{"formula": "amorphous Hf64Si22Al14 oxide", "xc": "ML-r2SCAN+rVV10", "remark": "a learned potential made the glass", "Young's modulus E [GPa]": 127}
{"formula": "GaSrGeSe glass (atomic ratio Ga:Sr:Ge:Se = 64:15:13:8)", "xc": "ML-r2SCAN+rVV10", "remark": "a learned potential made the glass", "formation energy per atom [eV/atom]": -0.25}
{"formula": "amorphous SiO2/HfO2 with an oxide layer of 50% Li and 50% Ti", "xc": "ML-DFT (r2SCAN)", "remark": "a learned potential made the glass; this method failed a lab check; the HfO2 is largely crystalline", "ΔV_T [V]": -0.628}
{"formula": "1L MoSe₂/NiSi₂(110)", "xc": "ML-r2SCAN+rVV10", "rigid work of separation [J/m2]": 0.37}
{"formula": "Ga₂Hg₅Te₈", "sg": "I4̄m2, no. 119", "xc": "ML-r2SCAN+rVV10", "bulk modulus [GPa]": 38.0}
{"formula": "Sc₃CSbN", "sg": "R3̄m, no. 166", "xc": "ML-DFT (r2SCAN)", "bulk modulus [GPa]": 125}
{"formula": "InGaSb (In content 50%)/InPSb (Sb content 37.5%) interface, strained to GaSb (001)", "xc": "ML-HSE06 + spin-orbit coupling", "remark": "this method failed a lab check", "ΔE_c (InP₀.₆₂₅Sb₀.₃₇₅ relative to In₀.₅Ga₀.₅Sb) [eV]": -0.36}
{"formula": "BiRhO₃", "sg": "Cmcm, no. 63", "xc": "ML-PBE0", "low-frequency dielectric constant": 33.0}
{"formula": "1L α-In₂Se₃ (octahedral In down)/NiSi₂(110)", "xc": "ML-r2SCAN+rVV10 with HSE06 band edges", "remark": "this method failed a lab check", "n-type SBH [eV]": -0.37}
{"formula": "amorphous Si95Ca5 oxynitride with 64% N", "xc": "ML-r2SCAN+rVV10", "remark": "a learned potential made the glass", "formation energy per atom [eV/atom]": -1.68}
{"formula": "Sc2LiCoSe5", "sg": "Cmc21", "case": "neutral Co vacancy, Co-rich", "xc": "ML-DFT (r2SCAN)", "formation energy [eV]": 1.44}
{"formula": "ThNi₂Al₃", "sg": "P6/mmm, no. 191", "xc": "ML-DFT (r2SCAN)", "E_form [eV/atom]": -0.64}
{"formula": "Sc₂Co₂Sn₂C", "sg": "C2/m, no. 12", "xc": "ML-DFT (r2SCAN)", "intraband plasma frequency [eV]": 2.89}
{"formula": "Pt(111)/γ-LiAlO2-type LiAlO₂(100) interface", "xc": "ML-r2SCAN+rVV10", "remark": "this method failed a lab check", "work of separation W_sep [J/m2]": 0.68}
{"formula": "KNbO₃/CaTiO₃ interface, strained to NdScO₃ (001)", "xc": "an ML model of a dielectric-dependent hybrid + spin-orbit coupling", "remark": "this method failed a lab check", "ΔE_v (KNbO₃ relative to CaTiO₃) [eV]": 0.04}
{"formula": "FeTeS glass (atomic ratio Fe:Te:S = 31:28:41)", "xc": "ML-r2SCAN with HSE06's shift", "remark": "a learned potential made the glass; this method failed a lab check", "predicted Tauc band gap [eV]": 1.27}
{"formula": "ScAs₃Se₆", "sg": "C2/m, no. 12", "xc": "ML-r2SCAN and r2SCAN+rVV10", "low-frequency dielectric constant": 53.7}
{"formula": "Zn₃Ga₃Cu₂Ag₄", "sg": "P31m, no. 157", "xc": "ML-DFT (r2SCAN)", "predicted bandgap energy [eV]": 0.00}
{"formula": "Re(0001) on NaF(110) (rock salt structure)", "xc": "ML-r2SCAN+rVV10 with HSE06 band edges", "n-type SBH [eV]": 3.28}
{"formula": "GeSiSe glass (atomic ratio Ge:Si:Se = 26:9:65)", "xc": "ML-r2SCAN+D3", "remark": "a learned potential made the glass", "predicted band gap excluding tail states [eV]": 1.73}
{"formula": "Os7RhSi8", "sg": "R3", "xc": "ML-DFT (r2SCAN)", "intraband plasma frequency [eV]": 2.14}
{"formula": "Hf₆Fe₃H₆Ru₇C₇", "sg": "P4/mmm, no. 123", "xc": "ML-DFT (r2SCAN)", "predicted bandgap energy [eV]": 0.00}
{"formula": "Ti₂AlN/AlGaN₂(0001̄) metal-semiconductor junction", "xc": "ML-r2SCAN with HSE06 band edges", "remark": "this method failed a lab check", "n-type SBH [eV]": 0.61}
{"formula": "film of ZrSe₂(0001) on ZnAs(001)", "xc": "ML-r2SCAN+rVV10 with HSE06 band edges", "ΔE_v (ZrSe₂ relative to ZnAs) [eV]": -0.43}